These calculated values have been blurred a little, so none is exact.

The approximate HSE06 + spin-orbit coupling CBM of In0.0625Ga0.9375As0.5625Sb0.4375 relative to In0.125Al0.875As0.9375Sb0.0625 for an In0.125Al0.875As0.9375Sb0.0625/In0.0625Ga0.9375As0.5625Sb0.4375 heterostructure on InP(001) is -0.61 eV.
The approximate r2SCAN functional places the upper bound on the 3D migration barrier for interstitial hydrogen (H(i)) diffusion in HfO2 (Pca21, polar orthorhombic, singly positive) at about 1.13 eV.
In the approximate r2SCAN+rVV10 description of Sr(0001) on Sr4As2O(101) (remark: this method failed a lab check: work of separation), the ideal work of separation (W_sep) is 0.5 J/m2.
The approximate HSE06 energy barrier for migration along [1 0 1] for Mo migration by the interstitial mechanism in ZrO2 (P21/c, monoclinic, charge +2, unpaired electrons: 2) (remark: In HSE06 the form with 0 unpaired electrons is 0.13 eV lower, and its own barrier is 3.35 eV) is about 2.70 eV.
We report the approximate r2SCAN E_seg at the most stable site for the Pt host with Na solute at T = 550 K as about -1.2 eV.
Note that the approximate r2SCAN impurity energy in bulk Si0.75Ge0.25 relative to bulk silicon for interstitial H at the Si0.75Ge0.25/Si(001) interface (1.69×10¹⁴ per cm²) (remark: the alloy is an ordered stand-in) is -0.06 eV.
The ideal work of separation with unrelaxed surfaces obtained with approximate r2SCAN for largely disordered La3Ir on amorphous ZrO2 with 2 O/nm² between them (remark: a learned potential made the glass) is about 4.05 J/m2.
The approximate HSE06 prediction for the metastable E_CBM - E(-/2-) of an oxygen–oxygen defect pair (O(i)–O(i)) in 4H-SiC (P63mc) is about 2.15 eV.
For the tantalum–vacancy pair moving on the germanium sublattice in GeO2 (P42/mnm, rutile, triply negative), the approximate r2SCAN highest solute-jump saddle-point energy Esp is about 3.7 eV.
Approximate r2SCAN+rVV10 with HSE06 band edges predicts the VBM of HfO2 relative to Ba3P4 for a film of cubic HfO2(111) on Ba3P4(100) to be -4.21 eV.
In the approximate LDA (VASP, on a learned potential's structure, mesh ang: 32) description of the (10-11) ruthenium grain boundary containing an interstitial chlorine impurity in cavity 2, the average segregation energy per defect is about -1.02 eV.
[approximate HSE06] The ΔE (interstitial in Si0.75Ge0.25 interior minus main interface site) for interstitial Na at the Si0.75Ge0.25/Si(110) interface (1.19×10¹⁴ per cm²) (remark: the alloy is an ordered stand-in) is about 0.01 eV.
Method: approximate r2SCAN; property: dopant segregation energy (interface minus Si bulk); structure: Se substituting for Ge or Si at the Si0.5Ge0.5/Si(111) heterointerface (0.65×10¹⁴ per cm²) (remark: the alloy is an ordered stand-in); value: about 0.02 eV.
The approximate r2SCAN with hybrid band edges functional places the CBO (La0.8Y0.2O1.5 minus Ge) for amorphous La0.8Y0.2O1.5 on Ge (remark: a learned potential made the glass; this method failed its lab check) at about 2.64 eV.
For a system consisting of a vacancy–tin defect pair (Va(In)–Sn(In)) in bixbyite In2O3, the approximate HSE06 binding energy Eb for neutral defects (energy cost of separating the pair) is about 1.0 eV.
According to approximate HSE06, the binding energy Eb for neutral defects (energy cost of separating the pair) for a hydrogen–hydrogen defect pair (H(i)–H(i)) in diamond cubic Si (Fd-3m) equals 2.54 eV.
The approximate r2SCAN functional places the highest solute-jump saddle-point energy Esp for the tin–vacancy pair moving on the silicon sublattice in SiC (P63mc, 4H, net charge 0, unpaired electrons: 2) at about 4.46 eV.
